A fitted model's guesses for real and hypothetical materials (not simulated directly).

1. Sc14CdInGa7Sn7 [P-6m2, no. 187]: ML-r2SCAN Drude plasma frequency 2.53 eV
2. Ba4Mg6Be3Ir10 [Cmce, no. 64]: ML-r2SCAN Drude plasma frequency 2.65 eV
3. La2PdS5 [P4/mmm, no. 123]: ML-r2SCAN+rVV10 Drude plasma frequency 3.20 eV
4. Zr2W3B3 [P4/mbm, no. 127]: ML-r2SCAN Drude plasma frequency 3.39 eV